ML-r2SCAN on a learned potential's paths gives vacancy-mediated Sr self-diffusion in Sr<sub>2</sub>CaP<sub>2</sub> (Cmc2<sub>1</sub>) (ion charge: 2, path: the easiest) an activation barrier for hopping of 0.88 eV.
ML-r2SCAN with HSE06's shift gives melt-quenched amorphous Ge<sub>0.86</sub>B<sub>0.14</sub>O<sub>1.15</sub>N<sub>0.52</sub> (remark: a learned potential made the glass; this method failed a lab check) an estimated optical band gap (Tauc) of 3.70 eV.
ML-r2SCAN predicts that Ta<sub>4</sub>SnNi<sub>2</sub> (Cmcm) has a bulk modulus B of 200 GPa.
ML-r2SCAN with HSE06 band edges predicts that ScPt<sub>3</sub>/β-Ga<sub>2</sub>O<sub>3</sub>(100) (remark: this method failed a lab check) has an electron Schottky barrier of 0.42 eV.
ML-r2SCAN+rVV10 gives ZrBi<sub>3</sub>(001) (I4/mmm) a surface formation energy of 0.45 J/m².
ML-r2SCAN with HSE06's shift predicts that melt-quenched amorphous Ta<sub>2</sub>O<sub>5</sub>-Y<sub>2</sub>O<sub>3</sub> (molar ratio 53:47) (remark: a learned potential made the glass; this method failed a lab check) has an estimated optical band gap (Tauc) of 4.96 eV.
ML-r2SCAN+rVV10 predicts that Y<sub>3</sub>ScSb<sub>2</sub> (Ibam) has a bulk modulus B of 69 GPa.
ML-r2SCAN gives Ca<sub>2</sub>Ga<sub>2</sub>Ag<sub>3</sub>Ge (P-3m1) a bulk modulus B of 59 GPa.
ML-HSE06 gives a Cd-on-Rb antisite defect in RbCdCl<sub>3</sub> (Pnma) (remark: further charges may be stable) a (1+/0) defect level above the top of the valence band of 3.81 eV.
ML-r2SCAN gives zincblende NaCl(211) a surface formation energy of 0.29 J/m².
ML-r2SCAN gives melt-quenched amorphous In<sub>2</sub>O<sub>3</sub>-SnO<sub>2</sub>-ZnO-Ga<sub>2</sub>O<sub>3</sub> (molar ratio 35.5:27.5:27.5:9.4) (remark: a learned potential made the glass) an ε<sub>s</sub> of 15.1.
ML-r2SCAN gives a-Zr<sub>69</sub>Al<sub>13</sub>Ge<sub>9</sub>Si<sub>9</sub> (remark: a learned potential made the glass) a dens. of 5.95 g/cm³.
ML-r2SCAN+rVV10 predicts that melt-quenched amorphous HfO<sub>2</sub>-TiO<sub>2</sub>-SiO<sub>2</sub>-Al<sub>2</sub>O<sub>3</sub> (molar ratio 50.5:26.8:19.6:3.1) (remark: a learned potential made the glass) has a dens. of 6.35 g/cm³.
ML-r2SCAN gives Cr<sub>2</sub>Ga<sub>5</sub>Co<sub>12</sub>Ge<sub>5</sub> (P3) an enthalpy of formation of -0.11 eV atom⁻¹.
ML-r2SCAN gives C<sub>6</sub>AuGa (I4/mmm) an estimated energy band gap of 0.00 eV.
ML-r2SCAN+rVV10 gives melt-quenched amorphous Al<sub>2</sub>O<sub>3</sub>-La<sub>2</sub>O<sub>3</sub>-P<sub>2</sub>O<sub>5</sub> (molar ratio 65:29:6) (remark: a learned potential made the glass) a dens. of 4.21 g/cm³.